Estimated by a model fitted to DFT

ML-predicted HSE06 predicts that In-site Ga adjacent to P-site Ga (Ga_In–Ga_P) in InP has an E_bind (positive if bound) for Ga_In⁰ + Ga_P²⁺ -> (Ga_In-Ga_P)²⁺ of 0.55 eV. surrogate HSE06 gives Te on a lattice site adjacent to Te on a lattice site (Te_Ge–Te_Ge) in Ge an E_bind (positive if bound) for Te_Ge²⁺ + Te_Ge²⁺ + 2 e⁻ -> (Te_Ge-Te_Ge)²⁺ of -0.13 eV.